Wherever a method is named below, the value is a machine-learned estimate of what it would give, not a calculation or measurement. Some random noise has been added.

Q: What is the ML-predicted HSE binding energy of the complex for neutral defects (positive means attraction) for a S–As defect pair (S(Ge)–As(Ge)) in Ge (germanium)? A: 1.11 eV.
The table lists the ML-predicted HSE binding energy of the complex (positive = bound) for neutral pair from neutral constituents for the Br–Te complex (Br_O–Te_O) in HZO (HfZrO4) (Pc, compositionally ordered alloy) as 0.3 eV.
Here the relaxed separation energy per unit area for the interface between Ti(0001) and VSi-terminated V3Si(001) containing 7.3e14 sulfur atoms per square centimetre (remark: not checked against measurements) is given by ML-predicted r²SCAN as about 1.8 J m-2.
Using ML-predicted HSE, we find that the interstitial binding energy (relative to the existing neutral cluster and a distant neutral interstitial, positive if bound) for the defect in diamond cubic Si made by adding an interstitial iron atom to the vacancy-centred NV cluster is about 3.19 eV.
ML-predicted HSE | a single N2In2V defect in diamond-cubic Ge | full dissociation energy (cost of separating the cluster into a vacancy and individual dopants, all neutral) | 5.3 eV
We report the ML-predicted r2SCAN+rVV10 relaxed separation energy per unit area for Os(0001) deposited over sulfur at a dose of 7.0e14 cm^-2 on ZnO(10-10) (remark: this method failed a lab check: a work of adhesion's change between two substrates) as 0.6 J m-2.
The entry for a Ba_{Si}-Va_{Si} pair in zincblende Si0.5Ge0.5 (ordered arrangement of the alloy atoms) records the ML-predicted HSE binding energy (positive if they attract) (between neutral defects) as 3.3 eV.
The ML-predicted r2SCAN+rVV10 value of the relaxed adhesion energy (work per area to split the interface, minimized over which surface keeps the impurity) for a film of Ag(111) on Nb2O5(111) with 3.0 atoms of oxygen per square nanometre at the interface (remark: this method failed a lab check: a work of adhesion's change between two substrates) is 1.2 J m-2.
